Within ML-r2SCAN+rVV10, Ac₂C₂N (space group #129) is found to have a best-axis ρλ of 19 ×10⁻¹⁶ Ω m². Within ML-DFT (r2SCAN), Zr₃Hf₂Au₃ (space group #193) is found to have a best-axis ρλ of 15 ×10⁻¹⁶ Ω m². Ag₂CoTe₂F (space group #164) was studied in ML-DFT (r2SCAN), where its best-axis ρλ equals 36 ×10⁻¹⁶ Ω m². VWAsPt (space group #31) was studied in ML-DFT (r2SCAN), where its best-axis ρλ equals 21 ×10⁻¹⁶ Ω m².